* amorphous Ni–Co–B (58 at.% Ni, 25 at.% Co and 17 at.% B): ML-r²SCAN (remark: a learned potential made the glass) volumetric mass density 8.5 g/cc
* amorphous tantalum zirconium lanthanum hafnium oxide (Zr/(Ta+Zr+La+Hf) = 0.25, La/(Ta+Zr+La+Hf) = 0.24, Hf/(Ta+Zr+La+Hf) = 0.17): ML-r²SCAN+rVV10 (remark: a learned potential made the glass) volumetric mass density 7.2 g/cc
* amorphous magnesium tantalum oxide (Ta/(Mg+Ta) = 0.22): ML-r²SCAN+rVV10 (remark: a learned potential made the glass) volumetric mass density 4.9 g/cc
* amorphous boron aluminum zinc oxide (Al/(B+Al+Zn) = 0.15, Zn/(B+Al+Zn) = 0.09): ML-r²SCAN+rVV10 (remark: a learned potential made the glass) volumetric mass density 2.3 g/cc
* amorphous Ag–Ge–Te–Se (15 at.% Ag, 22 at.% Ge, 23 at.% Te and 40 at.% Se): ML-r²SCAN+rVV10 (remark: a learned potential made the glass) volumetric mass density 5.5 g/cc
* amorphous Hf48Al27Ti15Si10 oxide: ML-r²SCAN+rVV10 (remark: a learned potential made the glass) volumetric mass density 6.5 g/cc
* amorphous barium indium oxide (In/(Ba+In) = 0.37): ML-r²SCAN+rVV10 (remark: a learned potential made the glass) volumetric mass density 5.8 g/cc
* amorphous Zr73Ti19Sc8 oxide: ML-r²SCAN+rVV10 (remark: a learned potential made the glass) volumetric mass density 5.1 g/cc
* amorphous Al–Ge–Se (6 at.% Al, 56 at.% Ge and 38 at.% Se): ML-r²SCAN+rVV10 (remark: a learned potential made the glass) volumetric mass density 4.8 g/cc
* amorphous Sn–Ge–Se (5 at.% Sn, 14 at.% Ge and 81 at.% Se): ML-r²SCAN+rVV10 (remark: a learned potential made the glass) volumetric mass density 4.3 g/cc
* amorphous boron aluminum oxide (B0.57Al0.43O1.5): ML-r²SCAN+rVV10 (remark: a learned potential made the glass) volumetric mass density 2.4 g/cc
* amorphous Al46Si30Hf19Ca5 oxide: ML-r²SCAN+rVV10 (remark: a learned potential made the glass) volumetric mass density 4.2 g/cc
* amorphous Sb–Te–Se–S (22 at.% Sb, 11 at.% Te, 42 at.% Se and 25 at.% S): ML-r²SCAN+rVV10 (remark: a learned potential made the glass) volumetric mass density 4.6 g/cc
* amorphous Ge–Te–Se (41 at.% Ge, 40 at.% Te and 19 at.% Se): ML-r²SCAN+rVV10 (remark: a learned potential made the glass) volumetric mass density 5.1 g/cc
* amorphous Co–Ta–La–Cu (77 at.% Co, 9 at.% Ta, 8 at.% La and 6 at.% Cu): ML-r²SCAN (remark: a learned potential made the glass) volumetric mass density 9.4 g/cc
* amorphous SiZrGeON (26 at.% Si, 8.5 at.% Zr, 4.3 at.% Ge, 28.8 at.% O and 32.5 at.% N): ML-r²SCAN+rVV10 (remark: a learned potential made the glass) volumetric mass density 3.6 g/cc